Estimates from a network trained on simulations for real and hypothetical materials (not calculations).

orthorhombic La6CoAs2 (lanthanum cobalt arsenide) (space group Imm2, #44)
functional: ML-r²SCAN
resistivity times mean free path: 41.1 ×10⁻¹⁶ Ω m²

monoclinic VAsO2Br (space group P21/m, #11)
functional: ML-r2SCAN+U
vibrational free energy (298 K): 14 meV/atom

La5Al18Ag3Ge5 (space group C2/c)
functional: ML-r²SCAN
elastic constant (C66): 48.0 GPa

monoclinic Ba3HgMg4F16 (barium mercury magnesium fluoride) (space group Cm, #8)
functional: ML-r²SCAN
mean longitudinal polar phonon: 36.2 meV